## RhCoS₄ (P2₁/c)
ML-HSE06 hybrid DFT results
estimated band gap: 0.0 eV

## RhCd₄Br₃ (P2/c)
ML-HSE06 hybrid DFT results
estimated band gap: 0.7 eV

## AlIn₃Ba₂P₄ (I4̄2d)
ML-G0W0 with spin-orbit coupling results
estimated band gap: 1.2 eV

## HfTl₂Se₃ (P2₁/m)
ML-HSE06 hybrid DFT results
estimated band gap: 1.0 eV

## AgAsO₂ (Pbca)
ML-HSE06 hybrid DFT results
estimated band gap: 3.4 eV

## RbAg2ReBr8 (Cm)
ML-HSE06 hybrid DFT results
estimated band gap: 0.1 eV

## ZnScZrLaSrO₇ (Pc)
ML-HSE06 hybrid DFT results
estimated band gap: 5.5 eV

## Pa₂O₂Se₂S (R3̄m)
ML-HSE06 hybrid DFT results
estimated band gap: 1.3 eV